Formula, Space group, System, Functional, Estimated E_gap at the surface [eV]
Ra2Hf3O8, C2/m, (110) surface, ML-r2SCAN, 3.91